Estimates, from a fitted model

# ML-estimated optical refractive index; ML-estimated formation enthalpy [eV/atom]; ML-estimated room-temperature thermal conductivity [W/(m K)]
KBe4SbO7: 1.72 -2.64 4.3
FeSiBr6: 1.93 -0.88 0.9
K2Sr2Cr3O12: 1.85 -2.29 1.9
K1.88Li0.12CaC2O6: 1.57 -2.25 1.8
Na4Cu4Cl10O: 1.74 -1.28 1.0
TbMgAsO: 2.87 -2.29 4.0
Ce3Si2Se8Cl: 2.47 -1.59 0.8
Li18HgH4Br12N4: 1.74 -1.20 1.1
K2Ni2Si6O15: 1.57 -2.75 3.1
Rb2WO6H4: 1.60 -1.68 0.9
Nd2CoSbO6: 2.11 -2.68 2.3
RbPtF3: 1.82 -1.94 2.9
YTl2BiPbS6: 3.44 -0.78 0.56
Ca0.076Zn0.304Sr0.31Ba0.31F2: 1.49 -3.71 1.2
Cd0.97Zn0.03In2S4: 2.54 -0.79 2.9
Na7Cl3O2: 1.58 -1.78 2.7